Properties predicted by machine learning for possibly hypothetical materials:

crystal; functional; remark; result
a-Hf0.63Si0.37O1.66N0.226; ML-r2SCAN+rVV10; a learned potential made the glass; mass density ρm 6.96 g/cc
amorphous 93SiO2·4.8Sc2O3·2.1Al2O3; ML-HSE06; a learned potential made the glass; estimated bandgap with tail states 6.05 eV